Estimated by a model fitted to DFT

{"compound": "Fm-3m Cu(111) on R-3m RbTmO2(10-14)", "method": "surrogate r²SCAN+rVV10", "remark": "this method failed a lab check: work of separation", "work of separation [J/m²]": 0.85}
{"compound": "ZrS(001)/TaN(10-11) (P-6m2) interface", "method": "surrogate r²SCAN+rVV10", "work of separation [J/m²]": 2.21}
{"compound": "C2/m Pt3Si(11-1) on Pm-3m BaMoO3(100)", "method": "surrogate r²SCAN+rVV10", "work of separation [J/m²]": 1.78}
{"compound": "ZrMo2(100)/ZrTe3(001) interface", "method": "surrogate r²SCAN+rVV10", "work of separation [J/m²]": 2.51}
{"compound": "Tc(0001)/Pd4S(110) interface", "method": "surrogate r²SCAN+rVV10", "work of separation [J/m²]": 4.35}
{"compound": "Pcca BiGaO3(010) on Cmc21 Si2N2O(100)", "method": "surrogate r²SCAN+rVV10", "work of separation [J/m²]": 0.57}
{"compound": "Ni3Sn4(100)/LiBr(110) interface", "method": "surrogate r²SCAN+rVV10", "remark": "this method failed a lab check: work of separation", "work of separation [J/m²]": 0.98}
{"compound": "P63/mmc Hf2S(10-10) on Pm-3m BaMoO3(111)", "method": "surrogate r²SCAN+rVV10", "work of separation [J/m²]": 2.14}
{"compound": "hexagonal NbN(10-11)/Ta(110) interface", "method": "surrogate r²SCAN+rVV10", "work of separation [J/m²]": 4.62}
{"compound": "HfSi(210)/NiSi3P4(100) interface", "method": "surrogate r²SCAN+rVV10", "remark": "this method failed a lab check: work of separation", "work of separation [J/m²]": 2.04}
{"compound": "Pm-3m Ni3Si(110) on Pm-3m MgAu(111)", "method": "surrogate r²SCAN+rVV10", "work of separation [J/m²]": 2.92}
{"compound": "YNiSb(100)/CdF2(111) interface", "method": "surrogate r²SCAN+rVV10", "work of separation [J/m²]": 1.25}
{"compound": "R-3m B6O(0001) on R-3 La4Ti3O12(0001)", "method": "surrogate r²SCAN+rVV10", "work of separation [J/m²]": 2.16}
{"compound": "HfMo2(100)/PtSi(100) interface", "method": "surrogate r²SCAN+rVV10", "work of separation [J/m²]": 4.85}
{"compound": "Mo3Si(111)/Al5C3N(0001) interface", "method": "surrogate r²SCAN+rVV10", "remark": "this method failed a lab check: work of separation", "work of separation [J/m²]": 2.8}
{"compound": "TiS3(10-1)/Tl2PtCl6(110) interface", "method": "surrogate r²SCAN+rVV10", "work of separation [J/m²]": 0.3}
{"compound": "Zn(0001) coating on ZnAl2O4(001) (spinel structure)", "method": "surrogate r²SCAN+rVV10", "remark": "this method failed a lab check: a work of adhesion's change between two substrates", "work of separation [J/m²]": 0.48}
{"compound": "Bi2O3(010)/AgBr(100) interface", "method": "surrogate r²SCAN+rVV10", "work of separation [J/m²]": 0.4}
{"compound": "RuO2(100)/Ag2GeO3(011) interface", "method": "surrogate r²SCAN+rVV10", "remark": "this method failed a lab check: work of separation", "work of separation [J/m²]": 1.6}
{"compound": "Zn(0001) on PbWO4(001) (scheelite structure)", "method": "surrogate r²SCAN+rVV10", "remark": "this method failed a lab check: a work of adhesion's change between two substrates", "work of separation [J/m²]": 0.45}
{"compound": "V3Sn(111)/Pd3P2S8(0001) interface", "method": "surrogate r²SCAN+rVV10", "remark": "this method failed a lab check: work of separation", "work of separation [J/m²]": 3.11}
{"compound": "YPt3(100)/IrO2(100) interface", "method": "surrogate r²SCAN+rVV10", "work of separation [J/m²]": 3.2}
{"compound": "InTe(100)/Ca3BiN(100) interface", "method": "surrogate r²SCAN+rVV10", "remark": "this method failed a lab check: work of separation", "work of separation [J/m²]": 1}
{"compound": "HfIr3(100)/SrTiO3(100) interface", "method": "surrogate r²SCAN+rVV10", "remark": "this method failed a lab check: work of separation", "work of separation [J/m²]": 3.24}